Estimates from a network trained on simulations:

According to ML-r2SCAN+rVV10, glassy Hf$_{22.6}$Ca$_{9.1}$B$_{7.4}$Al$_{4.3}$O$_{26}$N$_{30.6}$ (remark: a learned potential made the glass) has a mass per unit volume of 6.82 g/cc.
According to ML-r2SCAN+rVV10, glassy Zr$_{15.5}$Ti$_{11.7}$Bi$_{7.3}$O$_{65.5}$ (remark: a learned potential made the glass) has a mass per unit volume of 5.82 g/cc.
According to ML-r2SCAN+rVV10, amorphous Te49Sn29Zn22 oxide (remark: a learned potential made the glass) has a mass per unit volume of 5.79 g/cc.
According to ML-r2SCAN+rVV10, amorphous Al77Sr13Fe10 oxide (remark: a learned potential made the glass) has a mass per unit volume of 3.49 g/cc.
At the ML-r2SCAN+rVV10 level, glassy germanium-arsenic (79 at.% Ge and 21 at.% As) (remark: a learned potential made the glass) shows a mass per unit volume of 5.25 g/cc.
According to ML-DFT (r2SCAN), melt-quenched amorphous zirconium-cobalt-tantalum (57 at.% Zr, 36 at.% Co and 7 at.% Ta) (remark: a learned potential made the glass) has a mass per unit volume of 7.94 g/cc.
According to ML-r2SCAN+rVV10, glassy germanium-tellurium-selenium (21 at.% Ge, 19 at.% Te and 60 at.% Se) (remark: a learned potential made the glass) has a mass per unit volume of 4.50 g/cc.
At the ML-r2SCAN+rVV10 level, glassy gallium-germanium-selenium (20 at.% Ga, 21 at.% Ge and 59 at.% Se) (remark: a learned potential made the glass) shows a mass per unit volume of 4.63 g/cc.
At the ML-r2SCAN+rVV10 level, glassy Hf$_{26.4}$Sr$_{13}$O$_{50.3}$N$_{10.3}$ (remark: a learned potential made the glass) shows a mass per unit volume of 7.73 g/cc.
At the ML-r2SCAN+rVV10 level, glassy titanium-selenium (38 at.% Ti and 62 at.% Se) (remark: a learned potential made the glass) shows a mass per unit volume of 4.48 g/cc.
At the ML-r2SCAN+rVV10 level, glassy Ge$_{16}$Ti$_{16}$Ba$_2$O$_{66}$ (remark: a learned potential made the glass) shows a mass per unit volume of 4.03 g/cc.
At the ML-r2SCAN+rVV10 level, amorphous Al72Ba28 oxide (remark: a learned potential made the glass) shows a mass per unit volume of 3.83 g/cc.
According to ML-r2SCAN+rVV10, glassy Al$_{23.7}$Si$_{14.9}$B$_{1.6}$O$_{44.3}$N$_{15.6}$ (remark: a learned potential made the glass) has a mass per unit volume of 2.90 g/cc.
According to ML-r2SCAN+rVV10, glassy Al$_{17.7}$Ga$_{13.9}$Ca$_{10.5}$O$_{57.9}$ (remark: a learned potential made the glass) has a mass per unit volume of 3.65 g/cc.
According to ML-r2SCAN+rVV10, glassy Si$_{24.3}$Ba$_{18.4}$O$_{37.8}$N$_{19.5}$ (remark: a learned potential made the glass) has a mass per unit volume of 4.23 g/cc.
According to ML-r2SCAN+rVV10, glassy Al$_{14.5}$Ta$_{12.8}$Ti$_{6.4}$O$_{66.4}$ (remark: a learned potential made the glass) has a mass per unit volume of 5.52 g/cc.
According to ML-r2SCAN+rVV10, glassy hafnium-antimony-tellurium (4 at.% Hf, 40 at.% Sb and 56 at.% Te) (remark: a learned potential made the glass) has a mass per unit volume of 5.91 g/cc.
According to ML-r2SCAN+rVV10, amorphous Al68La19Ti13 oxide (remark: a learned potential made the glass) has a mass per unit volume of 4.05 g/cc.
At the ML-r2SCAN+rVV10 level, glassy Ti$_{19.7}$Pb$_{10.4}$Nb$_{5.7}$O$_{64.2}$ (remark: a learned potential made the glass) shows a mass per unit volume of 5.59 g/cc.
According to ML-r2SCAN+rVV10, glassy Hf$_{13}$Zn$_{10.3}$Mg$_{8.3}$Sn$_{7.9}$O$_{60.5}$ (remark: a learned potential made the glass) has a mass per unit volume of 6.96 g/cc.
According to ML-r2SCAN+rVV10, glassy Zr$_{34.6}$O$_{57.5}$N$_{7.8}$ (remark: a learned potential made the glass) has a mass per unit volume of 5.54 g/cc.
At the ML-r2SCAN+rVV10 level, glassy Zr$_{14.8}$Ti$_{14.1}$Mg$_{3.1}$Hf$_{2.4}$O$_{65.6}$ (remark: a learned potential made the glass) shows a mass per unit volume of 5.04 g/cc.
According to ML-DFT (r2SCAN), amorphous Zr50B22Ti19Si9 (remark: a learned potential made the glass) has a mass per unit volume of 5.69 g/cc.
At the ML-r2SCAN+rVV10 level, glassy silver-germanium-arsenic (22 at.% Ag, 31 at.% Ge and 47 at.% As) (remark: a learned potential made the glass) shows a mass per unit volume of 6.18 g/cc.
At the ML-r2SCAN+rVV10 level, amorphous P90Hf7Sr3 oxide (remark: a learned potential made the glass) shows a mass per unit volume of 2.87 g/cc.
According to ML-r2SCAN+rVV10, amorphous Sb28S27Se45 (remark: a learned potential made the glass) has a mass per unit volume of 4.50 g/cc.
At the ML-r2SCAN+rVV10 level, glassy Al$_{12.6}$Bi$_{9.6}$Te$_{8.5}$Hf$_{6.3}$O$_{63}$ (remark: a learned potential made the glass) shows a mass per unit volume of 6.43 g/cc.
According to ML-r2SCAN+rVV10, glassy (Zr$_{0.64}$Hf$_{0.22}$Ge$_{0.14}$)O$_2$ (remark: a learned potential made the glass) has a mass per unit volume of 6.24 g/cc.
According to ML-r2SCAN+rVV10, glassy Al$_{18.6}$Si$_{9.9}$Nb$_{5.1}$Ba$_{2.9}$O$_{63.4}$ (remark: a learned potential made the glass) has a mass per unit volume of 3.33 g/cc.
At the ML-r2SCAN+rVV10 level, glassy In$_{25.3}$P$_{8.4}$Ga$_{2.9}$O$_{63.4}$ (remark: a learned potential made the glass) shows a mass per unit volume of 5.74 g/cc.
According to ML-r2SCAN+rVV10, glassy Ta$_{14.6}$Ba$_{13.2}$Si$_{5.1}$Hf$_{3.7}$O$_{55.8}$N$_{7.6}$ (remark: a learned potential made the glass) has a mass per unit volume of 6.51 g/cc.
At the ML-r2SCAN+rVV10 level, amorphous Si68Mg32 oxide (remark: a learned potential made the glass) shows a mass per unit volume of 2.53 g/cc.